# Machine-learning estimates for real and hypothetical materials (not first-principles results)

Calculations on amorphous Si60Mg35Y5 oxynitride with 42% N with ML-r²SCAN+rVV10 (remark: a learned potential made the glass) yield a mass density (ρ) of 3.0 g/cm³.
With ML-r²SCAN+rVV10, we obtain for amorphous 54.2Bi₂O₃–32.7Ta₂O₅–13.1SiO₂ (mol%) (remark: a learned potential made the glass) a mass density (ρ) of 8.1 g/cm³.
With ML-r²SCAN, we obtain for amorphous Zr₅₀Pd₅₀ (remark: a learned potential made the glass) a mass density (ρ) of 8.4 g/cm³.
Calculations on amorphous Ge₇As₇₃Se₂₀ with ML-r²SCAN+rVV10 (remark: a learned potential made the glass) yield a mass density (ρ) of 4.7 g/cm³.
With ML-r²SCAN+rVV10, we obtain for amorphous Hf33Ti31Si24Ta12 oxide (remark: a learned potential made the glass) a mass density (ρ) of 5.8 g/cm³.
With ML-r²SCAN, we obtain for amorphous W₅₅N₃₅Zr₁₀ (remark: a learned potential made the glass) a mass density (ρ) of 14.3 g/cm³.
With ML-r²SCAN+rVV10, we obtain for amorphous Ta43Ti25H17Zr15 oxide (remark: a learned potential made the glass) a mass density (ρ) of 6.1 g/cm³.
Calculations on amorphous 69.8HfO₂–24.3ZrO₂–5.8Al₂O₃ (mol%) with ML-r²SCAN+rVV10 (remark: a learned potential made the glass) yield a mass density (ρ) of 8.1 g/cm³.
Calculations on amorphous 69.3SiO₂–21.6K₂O–5.2B₂O₃–3.9Na₂O (mol%) with ML-r²SCAN+rVV10 (remark: a learned potential made the glass) yield a mass density (ρ) of 2.3 g/cm³.
Calculations on amorphous Sb₅₄Ge₂₀Se₂₆ with ML-r²SCAN+rVV10 (remark: a learned potential made the glass) yield a mass density (ρ) of 5.6 g/cm³.
With ML-r²SCAN+rVV10, we obtain for amorphous 62ZnO–29SnO₂–9SiO₂ (mol%) (remark: a learned potential made the glass) a mass density (ρ) of 5.7 g/cm³.
Calculations on amorphous Co₇₈Fe₉Hf₁₃ with ML-r²SCAN (remark: a learned potential made the glass) yield a mass density (ρ) of 10.1 g/cm³.